Surrogate-model predictions

| compound | symmetry | case | method | remark | result |
|---|---|---|---|---|---|
| cubic BN | - | nearest-neighbor pair of an I_N substitution and B in place of one N atom | ML-HSE06 | shallow levels aren't counted | thermodynamic +2/+1 level above the valence band 1.57 eV |
| bulk 2H-MoS2 | - | Sc_Mo substitution next to silicon in place of one sulfur atom | ML-estimated HSE06 | shallow levels aren't counted | thermodynamic -1/-2 level above the valence band 0.81 eV |
| α-quartz SiO2 | - | boron in place of one silicon atom next to iron in place of one silicon atom | surrogate HSE06 | - | charge-neutral pair binding energy 1.06 eV |
| wurtzite ZnO | - | magnesium replacing a zinc atom paired with interstitial nitrogen | surrogate HSE06 | - | energy gain upon Mg_Zn(0) + N_i(-1) → Mg_Zn–N_i(-1) 0.27 eV |
| diamond cubic Si | Fd-3m | vacancy of Si next to interstitial C | ML-predicted HSE06 | shallow levels aren't counted | 0/-1 ionization level above the VBM 0.93 eV |
| theta-Al2O3 | C2/m | complex of oxygen replacing an aluminum atom and an oxygen vacancy | ML-estimated HSE06 | shallow levels aren't counted | +2/+1 charge-state transition energy above the VBM 1.69 eV |
| polar orthorhombic HfO2 | - | single Si atom replacing Hf with substitutional Ca on the Hf site as its nearest neighbour | surrogate HSE06 | - | binding energy with pair and constituents neutral 1.41 eV |
| cubic CdTe | - | empty Cd lattice site and Nb substituting for Cd side by side | ML-HSE06 | - | complex binding energy for total charge -1 0.61 eV |